Neural-network predictions (not calculations):

formula; symmetry; case; functional; remark; result
C2HCuN4O2; P212121; at 300 K; ML-DFT (r2SCAN); -; κ_lat without phonon-isotope scattering 1.23 W/mK
Zr3Hf3Sr2Ba2O16; P-4; -; ML-DFT (r2SCAN); -; electronic dielectric permittivity εel (r2SCAN meta-GGA) 4.42
Ta7Fe7Ge7MoPt7; P-6m2; -; ML-r²SCAN+rVV10; -; predicted band gap Eg 0.00 eV
Ti3CuBi2Be2O12; C2; -; ML-DFT (r2SCAN); -; ΔEf -2.46 eV atom⁻¹
RhMg3Zr2Ge4; P-4m2; -; ML-DFT (r2SCAN); -; shear modulus of elasticity 38.8 GPa
NaPrAg3AsSe5; P21; (001) surface, from the bulk band edges; ML-hybrid DFT (HSE06); 4f levels left out; IP 5.04 eV
ScKGeSe3; C2/m; (1 1 1) surface; ML-r²SCAN+rVV10; -; surface energy γ 0.41 J/m^2
interface between Sm and AlGaAs2(001); -; -; ML-DFT (r2SCAN); -; γ_int -3.07 J/m^2
Ca2CrRe2O12; Pbcn; (021) surface; ML-RPBE; -; Ead of N using RPBE 2.89 eV
Ni3Sc; P63/mmc; Ni diffusing interstitially, path: the easiest; ML-r²SCAN on a learned potential's paths; -; migration barrier 0.31 eV
Ni8MgLa3; R3m; neutral missing Mg atom, Mg-rich; ML-DFT (r2SCAN); -; E_f 1.09 eV
Nb2ScTmO8; I41/a; (0 0 1) surface; ML-DFT (r2SCAN); 4f levels left out; IP 7.76 eV